Estimated by a model fitted to DFT

Within ML-estimated r2SCAN+rVV10, I4/mcm Ni₂B(101) deposited on R3̄ Y₆WO₁₂(011̄2) (remark: this method failed a lab check: work of separation) is found to have a work of interfacial separation of 1.4 J/m².
P-3m1 Sc2C(01-11) on R-3 SbI3(0001) was studied in ML-estimated r2SCAN+rVV10 (remark: this method failed a lab check: work of separation), where its work of interfacial separation equals 1.5 J/m².
Pm3̄m HfIr₃(111) deposited on Fm3̄m K₂SiF₆(111) was studied in ML-estimated r2SCAN+rVV10 (remark: this method failed a lab check: work of separation), where its work of interfacial separation equals 0.6 J/m².
Within ML-estimated r2SCAN+rVV10, P6₃/mmc PdTe(101̄0) deposited on Cmc2₁ Sr₂Nb₂O₇(010) (remark: this method failed a lab check: work of separation) is found to have a work of interfacial separation of 0.3 J/m².
Within ML-estimated r2SCAN+rVV10, P6₃/mmc Hf(101̄1) deposited on F4̄3m InAs(100) (remark: this method failed a lab check: work of separation) is found to have a work of interfacial separation of 2.7 J/m².
Cmcm YGe(001) deposited on P4₂/mnm SnO₂(100) was studied in ML-estimated r2SCAN+rVV10 (remark: this method failed a lab check: work of separation), where its work of interfacial separation equals 2 J/m².
Within ML-estimated r2SCAN+rVV10, Ibam Na₃AgO₂(001) deposited on P4₂/nmc HfO₂(100) is found to have a work of interfacial separation of 1.2 J/m².
Within ML-estimated r2SCAN+rVV10, Ce(111) on TaC(001) (remark: this method has passed no lab check, and failed one on pairs that react) is found to have a work of separation (WoS) of 2.8 J/m².
Within ML-estimated r2SCAN+rVV10, I41md TaAs(101) on I41md TaP(101) is found to have a work of interfacial separation of 3.8 J/m².
Within ML-estimated r2SCAN+rVV10, P3̄m1 Ag₂F(101̄0) deposited on Pm3̄m PrHg(110) is found to have a work of interfacial separation of 2.6 J/m².
Within ML-estimated r2SCAN+rVV10, Pmmn RuB₂(110) deposited on Cmc2₁ Sr₂Nb₂O₇(010) (remark: this method failed a lab check: work of separation) is found to have a work of interfacial separation of 1.3 J/m².
Within ML-estimated r2SCAN+rVV10, Pm3̄m YAg(110) deposited on P6̄m2 MoC(112̄0) is found to have a work of interfacial separation of 3.7 J/m².
Pnma CoB(210) on Fm-3m CoSi2(110) was studied in ML-estimated r2SCAN+rVV10, where its work of interfacial separation equals 4.1 J/m².
Within ML-estimated r2SCAN+rVV10, C2/m Pt₃Si(101̄) deposited on Cmc2₁ Ge₂ON₂(100) (remark: this method failed a lab check: work of separation) is found to have a work of interfacial separation of 2.5 J/m².
Within ML-estimated r2SCAN+rVV10, Rh(001) on InTaO4(010) (wolframite structure) (remark: this method failed a lab check: a work of adhesion's change between two substrates) is found to have a work of separation (WoS) of 1.8 J/m².
Pm3̄m MgPd(110) deposited on Pmmm KAuO₂(010) was studied in ML-estimated r2SCAN+rVV10 (remark: this method failed a lab check: work of separation), where its work of interfacial separation equals 0.2 J/m².
Within ML-estimated r2SCAN+rVV10, Pm3̄m BaMoO₃(110) deposited on I4/m Ba₂CaWO₆(110) (remark: this method failed a lab check: work of separation) is found to have a work of interfacial separation of 1 J/m².
Within ML-estimated r2SCAN+rVV10, I4₁/amd MoB(001) deposited on P6₃mc AlN(101̄0) (remark: this method failed a lab check: work of separation) is found to have a work of interfacial separation of 2.2 J/m².
I4/mcm Ni2B(101) on P-3m1 Ta2C(10-10) was studied in ML-estimated r2SCAN+rVV10, where its work of interfacial separation equals 6.1 J/m².
Within ML-estimated r2SCAN+rVV10, P6/mmm TaB2(10-11) on Immm CsO(010) (remark: this method failed a lab check: work of separation) is found to have a work of interfacial separation of 0.8 J/m².
La(111) on ThO₂(111) was studied in ML-estimated r2SCAN+rVV10 (remark: this method failed a lab check: a work of adhesion's change between two substrates), where its work of separation (WoS) equals 1.1 J/m².
Fm-3m ZrB12(111) on Fm-3m Ir(111) was studied in ML-estimated r2SCAN+rVV10, where its work of interfacial separation equals 5.7 J/m².
Mo(110) on Sr₂TiO₄(001) was studied in ML-estimated r2SCAN+rVV10 (remark: this method failed a lab check: a work of adhesion's change between two substrates), where its work of separation (WoS) equals 1.3 J/m².
Ti(0001) on Ti-ended TiB2(0001) (aluminium diboride structure) was studied in ML-estimated r2SCAN+rVV10 (remark: this method has passed no lab check, and failed one on pairs that react), where its work of separation (WoS) equals 4.5 J/m².